Estimated by a model fitted to DFT

formula; method; remark; work of separation [J/m²]
NbN (10-10) (P-6m2)/Cu3Al (100) (Pmmn) stack; surrogate r2SCAN+rVV10; -; 2.1
Cr (110) (Im-3m)/Ta2C (10-10) (P-3m1) stack; surrogate r2SCAN+rVV10; -; 5.4
ScPd3 (100) (Pm-3m)/WSe2 (0001) (P6_3/mmc) stack; surrogate r2SCAN+rVV10; this method failed a lab check: work of separation; 1.3
Au (111)/Sr2TiO4 (001) (K2NiF4 structure) interface; surrogate r2SCAN+rVV10; this method failed a lab check: a work of adhesion's change between two substrates; 0.8
Ir (111) (Fm-3m)/KLaS2 (10-14) (R-3m) stack; surrogate r2SCAN+rVV10; this method failed a lab check: work of separation; 1.4
NiSi (111) (Pnma)/VN (100) (Fm-3m) stack; surrogate r2SCAN+rVV10; -; 2.2
Ti8C5 (01-12) (R-3m)/Cr3C2 (001) (Pnma) stack; surrogate r2SCAN+rVV10; -; 4
Pnma Pt3Ge2(001) on Pnma Cd2GeAs4(100); surrogate r2SCAN+rVV10; this method failed a lab check: work of separation; 1.2